# Predictions of a model fitted to DFT for materials that may not exist

Within ML-r²SCAN on a learned potential's paths, S vacancy migration in Ba2CrTaS6 (C2/m, No. 12) (ion charge: -2, path: the easiest) is found to have a barrier height for migration of 0.77 eV. Within ML-r²SCAN+U on a learned potential's paths, O diffusing interstitially in Ba2NiTeO6 (R-3m, No. 166) (ion charge: -2, path: the easiest) is found to have a barrier height for migration of 0.91 eV. Within ML-r²SCAN on a learned potential's paths, Sc migration by the interstitial mechanism in YSc2Cu12P6 (R-3m) (path: the easiest) is found to have a barrier height for migration of 1.23 eV. O vacancy migration in orthorhombic YAlO3 (ion charge: -2, path: the easiest) was studied in ML-r²SCAN on a learned potential's paths, where its barrier height for migration equals 0.66 eV. Within ML-r²SCAN on a learned potential's paths, Cu migration by the interstitial mechanism in Cd3Cu6Sn3Rh4Se9S9 (Cm) (charge: 1, path: the easiest) is found to have a barrier height for migration of 0.23 eV. Ag diffusing interstitially in CaGaAg (Pnma, No. 62) (path: the easiest) was studied in ML-r²SCAN on a learned potential's paths, where its barrier height for migration equals 0.24 eV. O vacancy migration in Ni2TiO4 (P4122, No. 91) (ion charge: -2, path: the easiest) was studied in ML-r²SCAN on a learned potential's paths, where its barrier height for migration equals 0.92 eV. Ca vacancy migration in CaCu2P2 (I4/mmm, No. 139) (path: the easiest) was studied in ML-r²SCAN on a learned potential's paths, where its barrier height for migration equals 2.47 eV. Within ML-r²SCAN on a learned potential's paths, O vacancy migration in ordered Hf0.875Ti0.125O2 (I-4m2, No. 119) (ion charge: -2, path: the easiest) is found to have a barrier height for migration of 0.41 eV. K vacancy migration in K2Sr8Te9 (R-3m, No. 166) (ion charge: 2, path: the easiest) was studied in ML-r²SCAN+rVV10 on a learned potential's paths, where its barrier height for migration equals 1.31 eV. Y vacancy migration in Y3Ga3WO12 (R-3, No. 148) (ion charge: 3, path: the easiest) was studied in ML-r²SCAN on a learned potential's paths, where its barrier height for migration equals 2.51 eV. Within ML-HSE06 on a learned potential's paths, Ca migration by the vacancy mechanism in CaFe2O4 (Pnma) (charge: 2, path: the easiest) is found to have a barrier height for migration of 0.95 eV. Sr vacancy migration in Sr2CdTcO6 (P-1, No. 2) (path: the easiest) was studied in ML-r²SCAN+rVV10 on a learned potential's paths, where its barrier height for migration equals 1.77 eV. Within ML-r²SCAN on a learned potential's paths, O vacancy migration in LaBi3SO9 (I-42m, No. 121) (ion charge: -2, path: the easiest) is found to have a barrier height for migration of 0.37 eV. Sr vacancy migration in SrMoO3 (C2/m, No. 12) (ion charge: 2, path: the easiest) was studied in ML-r²SCAN+U on a learned potential's paths, where its barrier height for migration equals 2.78 eV. Fe migration by the vacancy mechanism in Fe4Al (I4/m) (path: the easiest) was studied in ML-r²SCAN on a learned potential's paths, where its barrier height for migration equals 0.59 eV. Te migration by the interstitial mechanism in Tl2ZrTeO6 (R3) (charge: 2, path: the easiest) was studied in ML-r²SCAN on a learned potential's paths, where its barrier height for migration equals 0.87 eV. Within ML-r²SCAN on a learned potential's paths, Br vacancy migration in Cs3Mo2O7Br (P63/mmc, No. 194) (ion charge: 2, path: the easiest) is found to have a barrier height for migration of 0.95 eV. Within ML-HSE06 on a learned potential's paths, Rb vacancy migration in RbZn9Ru2Cl23 (P-421m, No. 113) (ion charge: 1, path: the easiest) is found to have a barrier height for migration of 1.21 eV. Within ML-HSE06 on a learned potential's paths, O vacancy migration in scheelite-type HfGeO4 (ion charge: -2, path: the easiest) is found to have a barrier height for migration of 1.01 eV. Mg diffusing interstitially in Ca6In2Mg (Fm-3m, No. 225) (path: the easiest) was studied in ML-r²SCAN on a learned potential's paths, where its barrier height for migration equals 0.31 eV. O migration by the vacancy mechanism in Ta6Nb4Zn20O45 (Immm) (charge: -2, path: the easiest) was studied in ML-r²SCAN on a learned potential's paths, where its barrier height for migration equals 1.02 eV. Within ML-r²SCAN+rVV10 on a learned potential's paths, S vacancy migration in Ho3Sc2S7 (Cm, No. 8) (path: the easiest) is found to have a barrier height for migration of 1.45 eV. Within ML-r²SCAN on a learned potential's paths, O migration by the vacancy mechanism in Mg2OTe (I-42d) (charge: -2, path: the easiest) is found to have a barrier height for migration of 1.53 eV.